Approximate values from a learned model for real and hypothetical materials.

Calculations on amorphous As34Al10Te39Se17 with ML-r²SCAN+D3 (remark: a learned potential made the glass) yield an estimated Eg (without band tails) of 1.2 eV.
Calculations on TbNdRu₂O₇ (space group Pnma) with ML-r²SCAN yield an effective hole mass of 4 m₀.